Surrogate-model predictions

When B migration by the interstitial mechanism in HfO2 (space group P21/c) (monoclinic, charge -1) is calculated with surrogate r²SCAN, the migration barrier is 1.92 eV.